Estimated by a model fitted to DFT

| Formula | Symmetry | Case | Theory | Result |
|---|---|---|---|---|
| Y2O3 | Ia-3 | As migration by the vacancy mechanism, bixbyite, on O's site, paired with a vacancy of O, charge -1 | ML-predicted r2SCAN | diffusion barrier 2.79 eV |
| Al2O3 | C2/m | interstitial Ag diffusion, θ-phase, charge 0 | ML-predicted r2SCAN | migration enthalpy 0.21 eV |
| SiC | P63mc | W on Si moving with a neighbouring V_Si, q = +1, 4H | ML-HSE06 | diffusion barrier 5.74 eV |
| wurtzite BeO | - | interstitial S atom in charge state 0 | estimated r2SCAN | kinetic barrier to long-range diffusion 1.45 eV |
| ZnTe | F-43m | vacancy-mediated O diffusion, zinc-blende, on Te's site, paired with a vacancy of Te, charge 0 | surrogate r2SCAN | migration barrier 2.05 eV |